Compound, Space group, Functional, Bulk elastic modulus [GPa]
CsTl2ZnF5, No. 155, ML-DFT (r2SCAN), 33
ZnIn2SnSb4, No. 121, ML-DFT (r2SCAN), 45
C13H19NO3, No. 2, ML-r²SCAN+rVV10, 13
BaSi2O2N2, No. 14, ML-DFT (r2SCAN), 109
Ra2Zr6N9, No. 147, ML-DFT (r2SCAN), 139
NaIn2NbBN5, Pm, ML-DFT (r2SCAN), 116
SiSn2O6, No. 9, ML-r²SCAN+rVV10, 79
NbS, No. 8, ML-DFT (r2SCAN), 155